Machine-learned estimates follow: all values approximate what the named method would give, and none is a calculation or measurement. Some random noise has been added.

The table lists the surrogate DFT-r2SCAN segregation energy (negative when the best interface site is more stable than a site inside the semiconductor) for a single nitrogen interstitial at the boundary between SiGe(001) and a film of EuSi2 (remark: an idealized interface) as -3.50 eV.
With exchange and correlation described by surrogate DFT-HSE06, the binding energy (positive if they attract) (between neutral defects) for a Ni–vacancy defect pair (NiN–VO) in Si2N2O (Cmc2_1, no. 36) is 2.4 eV.
Using surrogate DFT-HSE06, we find that the binding energy (drop in energy from two distant neutral defects to one neutral pair) for a complex of a single boron adatom and gold on the Te sublattice at nearest-neighbour separation in single-layer MoTe2 is 1.7 eV.
In this work, the solute segregation energy (energy with the dopant at its preferred interface site less that with it in the semiconductor) for one iron atom in an interstitial position at the interface of SiGe(001) with an overlayer of Nb (remark: an idealized interface) at the surrogate DFT-r2SCAN level is -2.11 eV.
If you need the interstitial trapping energy (energy before capture minus energy after, neutral charge states throughout) for a vacant site bordered by three Be in substitutional positions in diamond-cubic germanium (Fd-3m, No. 227) with one vanadium atom in an interstitial position attached, surrogate DFT-HSE06 gives 2.0 eV.
Within the surrogate DFT-HSE06 approximation, the E$_{bind}$ for neutral defects (positive means attraction) for Si on Sb's site next to interstitial Sc in zinc-blende GaSb (F-43m) takes the value 0.93 eV.
Based on surrogate DFT-r2SCAN, the relaxed work of separation (cost per unit area of detaching the film, with the impurity on the more favourable face) for the Na(110)/SrF2(111) (fluorite type) interface with boron at an areal density of 7.0 nm^-2 (remark: not checked against measurements) is estimated at 0.1 J/m^2.
In this work, the interstitial binding energy (relative to the existing neutral cluster and a distant neutral interstitial, positive if bound) for sodium at an interstitial site trapped by the dopant-decorated vacancy As3V in diamond cubic elemental silicon at the surrogate DFT-HSE06 level is 2.2 eV.
We report the surrogate DFT-r2SCAN work of separation after relaxation for Ag(111) on TiN(110) (rock salt type) with a sheet density of 1.1e15 chlorine atoms per cm² trapped beneath the film (remark: not checked against measurements) as about 1.1 J/m^2.
Our surrogate DFT-HSE06 estimate of the stepwise interstitial binding energy for an interstitial niobium atom attached to a complex of one vacancy and two Te on adjoining lattice sites in silicon (remark: all defects neutral) is 2.1 eV.
Within surrogate DFT-r2SCAN, the separation energy per unit area (after relaxation, impurity kept on the side that minimizes the energy) for TiO2(110) (rutile structure) coated with Zn(0001), with silicon impurities at 3.9e14 cm⁻² at the boundary (remark: not checked against measurements) comes to about 0.8 J/m^2.
Using surrogate DFT-HSE06, we find that the pairing energy for neutral pair from neutral constituents (positive means attraction) for a F–Ga defect pair (FAs–GaB) in cubic BAs (F-43m) is 1.4 eV.
Density functional theory with surrogate DFT-r2SCAN puts the interface segregation energy (lowest-energy interface site minus semiconductor bulk site) for magnesium substituting for Si at the Si(001) face beneath a layer of IrO2 (remark: an idealized interface) at -2.6 eV.
The entry for the N_i–Fe_Ga center in GaSb-I records the surrogate DFT-HSE06 complex binding energy for neutral pair from neutral constituents (positive if bound) as about 1.3 eV.
Surrogate DFT-r2SCAN segregation energy per atom (most stable interface position minus a position inside the semiconductor) for a substitutional antimony atom at the interface of SiGe(001) with an overlayer of Yb (remark: an idealized interface): -1.92 eV.
Going by surrogate DFT-HSE06, the binding energy (energy released on pairing) for neutral defects for the Fe_{Be}–Se_{O} pair in wurtzite BeO should be 1.05 eV.
At the surrogate DFT-HSE06 level, the interstitial trapping energy for diamond cubic Si (Fd-3m) containing the Mo_i defect attached to the vacancy-dopant cluster NV (remark: all defects neutral) is 2.8 eV.
